# Neural-network predictions for real and hypothetical materials

* Rh15Ti (Pm-3m): ML-DFT-r2SCAN position of the lowest plasmon resonance 8.8 eV
* CuLaMg4 (P-62m): ML-DFT-r2SCAN position of the lowest plasmon resonance 11.0 eV
* Au4Si4Y3 (I4122): ML-DFT-r2SCAN position of the lowest plasmon resonance 14.7 eV
* Ge2SSc6Te3 (C2/m): ML-DFT-r2SCAN position of the lowest plasmon resonance 17.0 eV
* Cu7Ga6Ni3Sn (Cm): ML-DFT-r2SCAN position of the lowest plasmon resonance 14.7 eV
* Hf2Nb3Ni5Si16 (C2/m): ML-DFT-r2SCAN position of the lowest plasmon resonance 20.0 eV
* Sc3Al5Ag6Mo6 (Cc): ML-DFT-r2SCAN position of the lowest plasmon resonance 15.3 eV
* NbPtSi2Sr (I-4m2): ML-DFT-r2SCAN position of the lowest plasmon resonance 15.8 eV
* Zn4BiGa3 (Pm-3m): ML-DFT-r2SCAN position of the lowest plasmon resonance 12.9 eV
* Mg4Ni2In3 (C2/m): ML-DFT-r2SCAN position of the lowest plasmon resonance 12.3 eV
* ScVSi (Pnma): ML-DFT-r2SCAN position of the lowest plasmon resonance 17.2 eV
* CaPdGeIn (F-43m): ML-DFT-r2SCAN position of the lowest plasmon resonance 12.7 eV
* Ba7Ga10 (R-3m): ML-DFT-r2SCAN position of the lowest plasmon resonance 10.4 eV
* Ag6AlAu2 (C2/m): ML-DFT-r2SCAN position of the lowest plasmon resonance 8.7 eV
* AlCr2Mg3Mn3 (P-62m): ML-DFT-r2SCAN position of the lowest plasmon resonance 13.7 eV
* Al3As4Au9Ca8Sn16 (Cm): ML-DFT-r2SCAN position of the lowest plasmon resonance 12.9 eV